## single-layer phosphorene/Pt3Sn(111)
ML-r2SCAN+rVV10 results
work per unit area to rigidly separate the interface: 2.1 J/m²

## single-layer WS2/Cd(0001)
ML-r2SCAN+rVV10 results
work per unit area to rigidly separate the interface: 0.4 J/m²